Estimates, from a fitted model

# ML-estimated energy of formation [eV/at.]; ML-estimated heat conductivity [W/(m K)]; ML-estimated bulk modulus B [GPa]; ML-estimated atomic volume [Å³/atom]
Cs2RbBCl6 -1.9 0.409 12.9 32.2
Au1 B1 Mo1 -0.15 24.7 238 12.66
Ga1 La1 Pd4 -0.78 18.7 126 17.71
Cu2O6 -0.17 8.4 29.9 11.78
Zn$_{0.86}$Cu$_{0.14}$O -1.7 10.9 140 11.77
GaBr$_{2}$ (digallium tetrabromide) -1.1 2.10 12.3 32.2
Bi1 Br1 I3 Rb1 -0.9 0.250 11.3 42.7
Hf5Si3 -0.8 18.0 146 18.22
C2 Ga1 Li1 N4 -0.31 4.92 44.4 12.54
Ni1 Pt5 -0.02 54 268 14.45
As2 Au1 -0.02 15.0 100 20.1
O12 Si1 Ti7 -3.2 3.17 199 10.45
In2 Ni3 O21 Sb6 -1.6 8.8 191 11.18
Co1 O3 Sc1 -2.6 7.3 215 9.44
Br2 Ca1 O6 -0.78 1.96 30.0 15.42
I4 O1 Rb6 -1.6 0.62 13.9 41.7
Sc4 Si1 -0.52 3.46 72 22.1
Ge1 Mo1 O4 -2.0 7.6 221 10.32
Pd1 Y1 -0.9 47.6 92 21.6
Al1 Br1 O1 -2.5 5.6 36.7 18.42
Nd1 V2 0.08 7.9 75 19.70
Ag2SnSb2Te4Se -0.19 0.359 36.9 28.9
KScZnF6 -3.5 2.14 50.1 14.28
Mn6ZnS13 -0.73 2.73 65 18.93